CdCoPuO6 (P-31c) was studied in ML-HSE06 hybrid DFT, where its electronic dielectric constant equals 5.94.
a Nb3Rh/AlN(000-1) Schottky contact was studied in ML-r2SCAN meta-GGA, where its interfacial energy equals 2.36 J/m².
A sulfur antisite on the cadmium site in ordered CdS0.5Se0.5 (Cm) was studied in ML-r2SCAN+rVV10 with HSE06 band edges (remark: further charges may be stable), where its (1+/0) defect level above the top of the valence band equals 0.51 eV.
MoAg (P-6m2) was studied in ML-DFT (PBEsol), where its electrical resistivity at 300 K equals 9.7 μΩ·cm.